Estimated by a model fitted to DFT

monoclinic ZrO2 [P21/c], Hf on Zr's site next to interstitial Zr
functional: ML-hybrid DFT (HSE06)
complex binding energy (positive = bound) for (Hf(Zr)-Zr(i))[0] formed from Hf(Zr)[0] + Zr(i)[0]: 0.15 eV

ZnO, Ba–Al complex (Ba(Zn)–Al(Zn))
functional: surrogate hybrid DFT (HSE06)
complex binding energy (positive = bound) for (Al(Zn)-Ba(Zn))[+1] formed from Al(Zn)[+1] + Ba(Zn)[0]: 0.14 eV

GaSb, F–As complex (F(Sb)–As(Sb))
functional: ML-estimated hybrid DFT (HSE06)
complex binding energy (positive = bound) for (As(Sb)-F(Sb))[+2] formed from As(Sb)[0] + F(Sb)[+2]: 0.11 eV

monoclinic HfO2 [P21/c], N on O's site next to P on O's site
functional: estimated hybrid DFT (HSE06)
complex binding energy (positive = bound) for (N(O)-P(O))[0] formed from N(O)[-1] + P(O)[+1]: 1.36 eV

rutile GeO2, Ga–As complex (Ga(Ge)–As(Ge))
functional: ML-predicted hybrid DFT (HSE06)
complex binding energy (positive = bound) for (As(Ge)-Ga(Ge))[0] formed from As(Ge)[+1] + Ga(Ge)[-1]: 0.46 eV

4H-SiC [P63mc], Au on C's site next to Ga on Si's site
functional: ML-predicted hybrid DFT (HSE06)
complex binding energy (positive = bound) for (Au(C)-Ga(Si))[-2] formed from Au(C)[-1] + Ga(Si)[-1]: -0.03 eV

alpha-quartz SiO2, Be–P complex (Be(i)–P(O))
functional: ML-hybrid DFT (HSE06)
complex binding energy (positive = bound) for (P(O)-Be(i))[+1] formed from P(O)[-1] + Be(i)[+2]: 3.77 eV

AlN, Li–As complex (Li(i)–As(N))
functional: ML-estimated hybrid DFT (HSE06)
complex binding energy (positive = bound) for (As(N)-Li(i))[+3] formed from As(N)[+2] + Li(i)[+1]: -0.61 eV

MgO, C–Be complex (C(O)–Be(Mg))
functional: ML-estimated hybrid DFT (HSE06)
complex binding energy (positive = bound) for (Be(Mg)-C(O))[-2] formed from Be(Mg)[0] + C(O)[-2]: 1.14 eV

ZnSe, Nb–Mo complex (Nb(Zn)–Mo(Zn))
functional: ML-estimated hybrid DFT (HSE06)
complex binding energy (positive = bound) for (Mo(Zn)-Nb(Zn))[+1] formed from Mo(Zn)[0] + Nb(Zn)[+1]: 0.24 eV

diamond cubic Si [Fd-3m], Al on Si's site next to Be on Si's site
functional: ML-predicted hybrid DFT (HSE06)
complex binding energy (positive = bound) for (Al(Si)-Be(Si))[-2] formed from Al(Si)[-1] + Be(Si)[-2] + h⁺: -0.16 eV

monoclinic Ga2O3, Ca–C complex (Ca(Ga)–C(Ga))
functional: estimated hybrid DFT (HSE06)
complex binding energy (positive = bound) for Fermi level at the host's own trapped hole's level: 0.95 eV